According to ML-r2SCAN+rVV10, HgAlSbSe (space group R3m, rhombohedral) has a mean lattice thermal conductivity with one isotope of each element at 300 K by the Boltzmann equation in r2SCAN of 1.66 W/(m K).